Estimates from a network trained on simulations.

[ML-r²SCAN] Ir₂Al₅ (P6₃/mmc), (101̄0) slab: WF = 4.2 eV